CuCa2O2I2 [I4/mmm] by ML-r²SCAN -> hole eff. mass 0.5 mₑ
UMgAg2S4 [P2/m] by ML-r²SCAN -> hole eff. mass 1.5 mₑ
BaCaSi [F-43m] by ML-r²SCAN -> hole eff. mass 1.7 mₑ
La2MoO10Se2 [P-1] by ML-r²SCAN -> hole eff. mass 6 mₑ